1. Tl3USe4 (P2/c): ML-r²SCAN+rVV10 electron band mass 7.3 m₀
2. AcIrH4 (C2/c): ML-HSE06 + spin-orbit coupling electron band mass 0.62 m₀
3. Ra2VReO6 (Fmm2): ML-r²SCAN+U electron band mass 2.66 m₀
4. Hg7CdAl16O32 (P-43m), carriers: electrons: ML-HSE06 with spin-orbit coupling where it matters, over all directions electron band mass 0.37 m₀
5. RaTa2O6 (Cmcm): ML-r2SCAN meta-GGA electron band mass 0.93 m₀
6. Rb2As2SF13 (P6_3/mmc): ML-r2SCAN meta-GGA electron band mass 19.1 m₀
7. Rb2BaCdSb2 (Pmc2_1): ML-r²SCAN+rVV10 electron band mass 0.136 m₀
8. C9H10N2O5 (P-1): ML-r²SCAN+rVV10 electron band mass 6.7 m₀